# Learned estimates of DFT results for possibly hypothetical materials

compound, symmetry, theory, result
Ge₆H₉NO₅S, Cmcm, ML-r2SCAN+rVV10, compression modulus 18.4 GPa
TaHf₁₀Fr₂N₁₃, R3̄m, ML-DFT (r2SCAN), shear modulus of elasticity 100 GPa